Surrogate-model predictions

At the estimated HSE06 level, Lu on Hf's site next to interstitial Mn in monoclinic HfO2 (P21/c) (remark: shallow levels aren't counted) shows a (+4/+3) thermodynamic transition level above the valence band edge of 0.89 eV.